Predictions of a model fitted to DFT for possibly hypothetical materials.

We ran ML-r²SCAN with HSE06's shift on amorphous Ge31Sb8Te61 (remark: a learned potential made the glass; this method failed a lab check) and found that its estimated E_g (Tauc) is 0.46 eV.

When amorphous Ge25Si9S45Te21 is calculated with ML-r²SCAN with HSE06's shift (remark: a learned potential made the glass; this method failed a lab check), the estimated E_g (Tauc) is 1.12 eV.

We ran ML-r²SCAN with HSE06's shift on amorphous Sn67Sb33 oxide (remark: a learned potential made the glass; this method failed a lab check) and found that its estimated E_g (Tauc) is 2.34 eV.

When amorphous Ga39Si35Co26 oxide is calculated with ML-r²SCAN with HSE06's shift (remark: a learned potential made the glass; this method failed a lab check), the estimated E_g (Tauc) is 4.33 eV.

We ran ML-r²SCAN with HSE06's shift on melt-quenched amorphous Si28.2Na3.9Ti3.2O64.7 (remark: a learned potential made the glass; this method failed a lab check) and found that its estimated E_g (Tauc) is 4.85 eV.

We ran ML-r²SCAN with HSE06's shift on melt-quenched amorphous Sn25.2In7Al2.8O65 (remark: a learned potential made the glass; this method failed a lab check) and found that its estimated E_g (Tauc) is 2.27 eV.

When melt-quenched amorphous LiTeS (atomic ratio Li:Te:S = 4:36:60) is calculated with ML-r²SCAN with HSE06's shift (remark: a learned potential made the glass; this method failed a lab check), the estimated E_g (Tauc) is 0.93 eV.

We ran ML-r²SCAN with HSE06's shift on amorphous Ga94B6 oxynitride with 34% N (remark: a learned potential made the glass; this method failed a lab check) and found that its estimated E_g (Tauc) is 2.93 eV.

We ran ML-r²SCAN with HSE06's shift on melt-quenched amorphous Si26.3Ti7O66.7 (remark: a learned potential made the glass; this method failed a lab check) and found that its estimated E_g (Tauc) is 4.99 eV.

When amorphous Ta11Se72S17 is calculated with ML-r²SCAN with HSE06's shift (remark: a learned potential made the glass; this method failed a lab check), the estimated E_g (Tauc) is 1.45 eV.

When melt-quenched amorphous Ta23Hf4.1Zr2.4O70.5 is calculated with ML-r²SCAN with HSE06's shift (remark: a learned potential made the glass; this method failed a lab check), the estimated E_g (Tauc) is 4.71 eV.

When melt-quenched amorphous La–Zr–O–N (23.1 at.% La, 21.4 at.% Zr, 11.7 at.% O and 43.8 at.% N) is calculated with ML-r²SCAN with HSE06's shift (remark: a learned potential made the glass; this method failed a lab check), the estimated E_g (Tauc) is 2.67 eV.

We ran ML-r²SCAN with HSE06's shift on melt-quenched amorphous Ba46.3La3O50.7 (remark: a learned potential made the glass; this method failed a lab check) and found that its estimated E_g (Tauc) is 3.47 eV.

We ran ML-r²SCAN with HSE06's shift on amorphous La51Mg49 oxide (remark: a learned potential made the glass; this method failed a lab check) and found that its estimated E_g (Tauc) is 4.93 eV.

When melt-quenched amorphous TaGeSbSe (atomic ratio Ta:Ge:Sb:Se = 82:10:5:3) is calculated with ML-r²SCAN with HSE06's shift (remark: a learned potential made the glass; this method failed a lab check), the estimated E_g (Tauc) is 2.75 eV.

We ran ML-r²SCAN with HSE06's shift on melt-quenched amorphous Zr19Nb10.2Mg3.6O67.2 (remark: a learned potential made the glass; this method failed a lab check) and found that its estimated E_g (Tauc) is 4.44 eV.

We ran ML-r²SCAN with HSE06's shift on melt-quenched amorphous Ti–Pb–O–N (33.8 at.% Ti, 3.8 at.% Pb, 44.3 at.% O and 18.1 at.% N) (remark: a learned potential made the glass; this method failed a lab check) and found that its estimated E_g (Tauc) is 3.03 eV.

When melt-quenched amorphous P–Zr–O–N (25.2 at.% P, 4.8 at.% Zr, 65.1 at.% O and 4.9 at.% N) is calculated with ML-r²SCAN with HSE06's shift (remark: a learned potential made the glass; this method failed a lab check), the estimated E_g (Tauc) is 5.49 eV.

We ran ML-r²SCAN with HSE06's shift on melt-quenched amorphous Zr24.7Ti8.7O66.7 (remark: a learned potential made the glass; this method failed a lab check) and found that its estimated E_g (Tauc) is 4.38 eV.

When melt-quenched amorphous Si–La–O–N (29.8 at.% Si, 6.5 at.% La, 52.2 at.% O and 11.5 at.% N) is calculated with ML-r²SCAN with HSE06's shift (remark: a learned potential made the glass; this method failed a lab check), the estimated E_g (Tauc) is 5.55 eV.

We ran ML-r²SCAN with HSE06's shift on melt-quenched amorphous Ti13.1Si12.8B6.4Sr3.2O64.5 (remark: a learned potential made the glass; this method failed a lab check) and found that its estimated E_g (Tauc) is 4.52 eV.

We ran ML-r²SCAN with HSE06's shift on melt-quenched amorphous Al14.9La14.1Ti9.2O61.8 (remark: a learned potential made the glass; this method failed a lab check) and found that its estimated E_g (Tauc) is 4.68 eV.

We ran ML-r²SCAN with HSE06's shift on melt-quenched amorphous Ti27.6Al6.9O65.5 (remark: a learned potential made the glass; this method failed a lab check) and found that its estimated E_g (Tauc) is 4.05 eV.

When melt-quenched amorphous SbBTe (atomic ratio Sb:B:Te = 56:4:40) is calculated with ML-r²SCAN with HSE06's shift (remark: a learned potential made the glass; this method failed a lab check), the estimated E_g (Tauc) is 0.42 eV.